Machine-learning estimates for possibly hypothetical materials (not first-principles results):

According to ML-r2SCAN+rVV10, a-SiAlTaOx (Si:Al:Ta = 57:27:16) (remark: a learned potential made the glass) has a Young's modulus of 73 GPa.
At the ML-r2SCAN+rVV10 level, a-CaZrOx (Ca:Zr = 55:45) (remark: a learned potential made the glass) shows a Young's modulus of 96 GPa.
At the ML-r2SCAN+rVV10 level, amorphous yttrium hafnium oxide (Hf/(Y+Hf) = 0.12) (remark: a learned potential made the glass) shows a Young's modulus of 116 GPa.
At the ML-r2SCAN+rVV10 level, a-HfYSiOx (Hf:Y:Si = 73:17:10) (remark: a learned potential made the glass) shows a Young's modulus of 135 GPa.
At the ML-r2SCAN+rVV10 level, amorphous titanium hafnium zirconium oxide (Ti₀.₄₈Hf₀.₃₁Zr₀.₂₁O₂) (remark: a learned potential made the glass) shows a Young's modulus of 135 GPa.
At the ML-r2SCAN+rVV10 level, amorphous zinc indium aluminum oxide (In/(Zn+In+Al) = 0.14, Al/(Zn+In+Al) = 0.05) (remark: a learned potential made the glass) shows a Young's modulus of 94 GPa.
At the ML-r2SCAN+rVV10 level, amorphous Al46Sc41Zr13 oxide (remark: a learned potential made the glass) shows a Young's modulus of 141 GPa.
According to ML-r2SCAN+rVV10, amorphous As26Te41Se33 (remark: a learned potential made the glass) has a Young's modulus of 16.9 GPa.
At the ML-r2SCAN+rVV10 level, a-SnZnHfOx (Sn:Zn:Hf = 35:33:32) (remark: a learned potential made the glass) shows a Young's modulus of 125 GPa.
According to ML-r2SCAN+rVV10, amorphous Ag69Ba14Y10Bi7 oxide (remark: a learned potential made the glass) has a Young's modulus of 52.1 GPa.
At the ML-r2SCAN+rVV10 level, a-Si₀.₅₀₆C₀.₃₇N₀.₁₂₃:H (19 at.% H, mass density 2.285 g cm⁻³) (remark: a learned potential made the glass) shows a Young's modulus of 161 GPa.
According to ML-r2SCAN+rVV10, a-Ga–Se (34 at.% Ga and 66 at.% Se) (remark: a learned potential made the glass) has a Young's modulus of 29.3 GPa.
According to ML-r2SCAN+rVV10, a-MgSiBaScOx (Mg:Si:Ba:Sc = 39:32:23:6) (remark: a learned potential made the glass) has a Young's modulus of 75 GPa.
At the ML-r2SCAN+rVV10 level, a-In-Al-O-N (cation ratio In:Al = 86:14, N/(N+O) = 0.5) (remark: a learned potential made the glass) shows a Young's modulus of 110 GPa.
According to ML-r2SCAN+rVV10, a-Te-Ti-O (cation ratio Te:Ti = 87:13) (remark: a learned potential made the glass) has a Young's modulus of 48.9 GPa.
At the ML-r2SCAN+rVV10 level, amorphous B53Mg47 oxynitride with 54% N (remark: a learned potential made the glass) shows a Young's modulus of 107 GPa.
At the ML-r2SCAN+rVV10 level, a-Ge–Si–Se (32 at.% Ge, 39 at.% Si and 29 at.% Se) (remark: a learned potential made the glass) shows a Young's modulus of 63 GPa.
According to ML-r2SCAN+rVV10, amorphous Zn/Sn-doped In₂O₃ (17 cation % Zn and 4 cation % Sn) (remark: a learned potential made the glass) has a Young's modulus of 108 GPa.
According to ML-r2SCAN, amorphous Ni–Hf alloy (74 at.% Ni and 26 at.% Hf) (remark: a learned potential made the glass; the modulus is about 15% above a fully relaxed glass's) has a Young's modulus of 121 GPa.
According to ML-r2SCAN+rVV10, a-NbHfOx (Nb:Hf = 51:49) (remark: a learned potential made the glass) has a Young's modulus of 102 GPa.
According to ML-r2SCAN+rVV10, a-Al-Si-O-N (cation ratio Al:Si = 54:46, N/(N+O) = 0.6) (remark: a learned potential made the glass) has a Young's modulus of 199 GPa.
At the ML-r2SCAN+rVV10 level, a-TiHfZrSrOx (Ti:Hf:Zr:Sr = 43:21:20:16) (remark: a learned potential made the glass) shows a Young's modulus of 112 GPa.
According to ML-r2SCAN+rVV10, amorphous Bi65Pb35 oxide (remark: a learned potential made the glass) has a Young's modulus of 31.3 GPa.
According to ML-r2SCAN+rVV10, amorphous Al63La28Sc9 oxide (remark: a learned potential made the glass) has a Young's modulus of 109 GPa.
According to ML-r2SCAN+rVV10, amorphous aluminum zirconium silicon oxide (Zr/(Al+Zr+Si) = 0.05, Si/(Al+Zr+Si) = 0.03) (remark: a learned potential made the glass) has a Young's modulus of 159 GPa.
According to ML-r2SCAN, a-Zr–N (73 at.% Zr and 27 at.% N) (remark: a learned potential made the glass; the modulus is about 15% above a fully relaxed glass's) has a Young's modulus of 128 GPa.
According to ML-r2SCAN+rVV10, a-HfMgNbOx (Hf:Mg:Nb = 52:45:3) (remark: a learned potential made the glass) has a Young's modulus of 140 GPa.
At the ML-r2SCAN+rVV10 level, a-Ge–Se–S (20 at.% Ge, 45 at.% Se and 35 at.% S) (remark: a learned potential made the glass) shows a Young's modulus of 11.9 GPa.
At the ML-r2SCAN+rVV10 level, a-ScTaOx (Sc:Ta = 52:48) (remark: a learned potential made the glass) shows a Young's modulus of 116 GPa.
According to ML-r2SCAN+rVV10, a-SiYTiOx (Si:Y:Ti = 51:45:4) (remark: a learned potential made the glass) has a Young's modulus of 91 GPa.
At the ML-r2SCAN+rVV10 level, a-Hf-Al-O-N (cation ratio Hf:Al = 75:25, N/(N+O) = 0.15) (remark: a learned potential made the glass) shows a Young's modulus of 160 GPa.
According to ML-r2SCAN+rVV10, a-Zr-B-O-N (cation ratio Zr:B = 91:9, N/(N+O) = 0.25) (remark: a learned potential made the glass) has a Young's modulus of 142 GPa.